Formula  Functional  Remark  Static relative permittivity εr
amorphous Sc51Ti29Nb20 oxide  ML-r²SCAN  a learned potential made the glass  24.7